# Properties predicted by machine learning for materials that may not exist (not calculations)

According to ML-HSE06 + SOC, the interface of ZnSTe (Te content 81.25%) with Al0.4375Ga0.5625As0.75P0.25, coherently strained to (001)-oriented GaAs (remark: this method failed a lab check) has a conduction-band edge of Al0.4375Ga0.5625As0.75P0.25 above that of ZnS0.1875Te0.8125 of -0.21 eV. At the ML-r2SCAN level, YHfTiIr2 (No. 119) shows a shear modulus μ of 33.3 GPa.